These calculated values have been blurred a little, so none is exact

With approximate HSE06, we obtain for Sc on the Al site paired with the N vacancy in wurtzite AlN a transition level below conduction band (+3/+2) of 5.24 eV. Calculations on a nearest-neighbor pair of S replacing a Si atom and Au in place of one Si atom in c-Si with approximate HSE06 yield a location of ε(+1/0) above the valence band edge of 0.71 eV. Calculations on a nearest-neighbor pair of a V_O vacancy and substitutional Al on the Zr sublattice in monoclinic ZrO2 with approximate HSE06 yield a fixed-charge binding energy (q = +1) of 0.9 eV. Calculations on the +2 state of Sn in interstitial configuration in InGaAs2 (ordered zinc-blende) with approximate HSE06 (remark: In r2SCAN a form with the displaced host atom further from the guest, or the host further rearranged, lies up to 0.1 eV below the lowest compact form) yield a diffusion barrier (within the (0 0 1) plane) of 0.32 eV.